Surrogate-model predictions

compound, theory, remark, ideal work of separation [J/m²]
P-6m2 MoP(10-10) on P6/mmm MgB2(10-11), ML-predicted r2SCAN+rVV10, -, 2.23
film of NdSb(100) on tetragonal BaTiO₃(100), ML-predicted r2SCAN+rVV10, this method failed a lab check: work of separation, 1.15
CuZn(110) deposited on graphite-type C(0001), ML-predicted r2SCAN+rVV10, this method failed its lab check, 0.36
P63/mmc Ti(10-11) on P6/mmm YSi2(10-11), ML-predicted r2SCAN+rVV10, -, 3.38
film of TaN(112̄0) [P6̄m2] on HfMo₂(110), ML-predicted r2SCAN+rVV10, -, 4.45
film of Nb₂GaC(101̄0) on ThTe(110), ML-predicted r2SCAN+rVV10, -, 1.74
P3121 GaPO4(0001) on R-3 Y6WO12(10-11), ML-predicted r2SCAN+rVV10, -, 2.72
film of TaSb₂(201̄) on AuSn(0001), ML-predicted r2SCAN+rVV10, -, 1.69
Pm-3m LaZn(100) on Fd-3m ZnFe2O4(100), ML-predicted r2SCAN+rVV10, this method failed a lab check: work of separation, 3.78
Re(0001) on PbF2(111) (fluorite structure), ML-predicted r2SCAN+rVV10, this method failed a lab check: a work of adhesion's change between two substrates, 0.93
film of CoB(210) on TbHg(100), ML-predicted r2SCAN+rVV10, -, 3.38
film of CdO(100) on AgAlTe₂(101), ML-predicted r2SCAN+rVV10, -, 1.11
film of ScSb(100) on Mg₃NF₃(100), ML-predicted r2SCAN+rVV10, this method failed a lab check: work of separation, 1.46
film of V₂O₅(001) on ZnRh₂O₄(100), ML-predicted r2SCAN+rVV10, -, 0.83
film of Mo₂GaC(101̄0) on LaRh(010), ML-predicted r2SCAN+rVV10, -, 1.82
Pnma Ni2Ge(100) on R-3m RbDyO2(10-14), ML-predicted r2SCAN+rVV10, this method failed a lab check: work of separation, 1.32
C2/m TiO(001) on P6/mmm YCu5(11-21), ML-predicted r2SCAN+rVV10, -, 2.26
Pa-3 CuS2(100) on Pnma SrRuO3(010), ML-predicted r2SCAN+rVV10, -, 1.59
film of Zr₂InN(101̄0) on Sr₂TiO₄(110), ML-predicted r2SCAN+rVV10, this method failed a lab check: work of separation, 1.09
film of NbSe₂(0001) on CrB(021), ML-predicted r2SCAN+rVV10, -, 2.63
Pbcn FeAl3Si2(110) on P-3m1 SrMg2Sb2(0001), ML-predicted r2SCAN+rVV10, this method failed a lab check: work of separation, 1.22
C2/m Ca3V2O8(201) on I4/mmm Bi2O2Se(112), ML-predicted r2SCAN+rVV10, -, 0.56
film of WC(112̄0) on Bi₂Te₃(0001), ML-predicted r2SCAN+rVV10, this method failed a lab check: work of separation, 1.28
film of NbRu(101) on RuB₂(100), ML-predicted r2SCAN+rVV10, -, 5.18